Learned estimates of DFT results for real and hypothetical materials (not first-principles results):

## KSr₄(GaO₃)₃ (space group Ama2, No. 40)
ML-DFT (r2SCAN) results
longitudinal sound speed: 5.59 km/s

## Zr₂MoIr (space group Fm3̄m, No. 225)
ML-DFT (r2SCAN) results
longitudinal sound speed: 5.21 km/s

## Mg₄Pt₅Au (space group P4/mmm, No. 123)
ML-DFT (r2SCAN) results
longitudinal sound speed: 4.10 km/s

## Ge₆H₁₀CuN₈O₆ (space group P1̄, No. 2)
ML-r2SCAN+rVV10 results
longitudinal sound speed: 4.28 km/s

## Ni₆Ag₂Si (space group P6̄2m, No. 189)
ML-DFT (r2SCAN) results
longitudinal sound speed: 5.12 km/s

## CsIn₆O₈ (space group Fm3̄m, No. 225)
ML-DFT (r2SCAN) results
longitudinal sound speed: 5.23 km/s

## TiRh4Ag2Ge (space group P4/mmm)
ML-DFT (r2SCAN) results
longitudinal sound speed: 5.16 km/s

## Sr3MgMn3Ag6Sn (space group Cmcm)
ML-DFT (r2SCAN) results
longitudinal sound speed: 3.61 km/s

## ErTl2Se3S12Br3 (space group C2/c)
ML-DFT (r2SCAN) results
longitudinal sound speed: 2.63 km/s

## Sr₂Au₄Al₃Se (space group P4̄m2, No. 115)
ML-DFT (r2SCAN) results
longitudinal sound speed: 3.52 km/s

## CaTiPt₂Zn (space group I4̄m2, No. 119)
ML-DFT (r2SCAN) results
longitudinal sound speed: 4.08 km/s

## PbNiUO₆ (space group P312, No. 149)
ML-r2SCAN+U results
longitudinal sound speed: 5.09 km/s

## Nd₃Pb₃Br₂ (space group C2/m, No. 12)
ML-r2SCAN+rVV10 results
longitudinal sound speed: 3.15 km/s

## Mg₂PtO₄ (space group P4₃22, No. 95)
ML-DFT (r2SCAN) results
longitudinal sound speed: 6.14 km/s

## Lu₂Be₂GeO₇ (space group P4̄2₁m, No. 113)
ML-DFT (r2SCAN) results
longitudinal sound speed: 6.39 km/s

## SbAsSe3 (space group P21/m)
ML-r2SCAN+rVV10 results
longitudinal sound speed: 2.85 km/s

## Sc₂Zn₃Ru (space group P6₃/mmc, No. 194)
ML-DFT (r2SCAN) results
longitudinal sound speed: 5.31 km/s

## MgB₄O₇ (space group Pmn2₁, No. 31)
ML-DFT (r2SCAN) results
longitudinal sound speed: 9.98 km/s

## Ba₂Y₂Al₄CuSnPt₄ (space group P4̄m2, No. 115)
ML-DFT (r2SCAN) results
longitudinal sound speed: 3.77 km/s

## SrAl2SiTe3N2 (space group P212121)
ML-DFT (r2SCAN) results
longitudinal sound speed: 4.38 km/s

## Al₃VO₂S₂ (space group Cmm2, No. 35)
ML-DFT (r2SCAN) results
longitudinal sound speed: 6.35 km/s

## Dy₂TiTe₅ (space group Pnma, No. 62)
ML-DFT (r2SCAN) results
longitudinal sound speed: 3.62 km/s

## Sr5VC3 (space group C2/m)
ML-DFT (r2SCAN) results
longitudinal sound speed: 3.88 km/s

## Ba₂OClF (space group P3m1, No. 156)
ML-r2SCAN+rVV10 results
longitudinal sound speed: 3.81 km/s

## CdSb2S4 (space group R-3m)
ML-r2SCAN+rVV10 results
longitudinal sound speed: 3.74 km/s

## Ta₁₅Ti₅Nb₁₂ (space group Immm, No. 71)
ML-DFT (r2SCAN) results
longitudinal sound speed: 4.47 km/s

## CsAg₄SnPd₃Rh₂ (space group P3̄m1, No. 164)
ML-DFT (r2SCAN) results
longitudinal sound speed: 3.16 km/s

## Li4TeO5 (space group I4/m)
ML-DFT (r2SCAN) results
longitudinal sound speed: 6.36 km/s

## InIrCuZn (space group F-43m)
ML-DFT (r2SCAN) results
longitudinal sound speed: 3.98 km/s

## Ni₃Sb₂Sc₂ (space group C2/m, No. 12)
ML-DFT (r2SCAN) results
longitudinal sound speed: 5.08 km/s

## CsSrPO₄ (space group Pbcn, No. 60)
ML-DFT (r2SCAN) results
longitudinal sound speed: 4.47 km/s

## La₂SnO₅ (space group I4/m, No. 87)
ML-DFT (r2SCAN) results
longitudinal sound speed: 5.59 km/s